Machine-learning estimates:

With ML-r²SCAN+rVV10 with HSE06 band edges, we obtain for Al_{Cd} in orthorhombic ordered CdTe0.75S0.25 (space group Pmn21) (in the growth that favours it most) (remark: further charges may be stable) a formation energy with Fermi level in mid gap of 0.01 eV.